Machine-learning estimates, not calculations

estimated r2SCAN predicts that Ta(i), q = +1 in SiC (4H) has an activation energy for migration of 2.34 eV.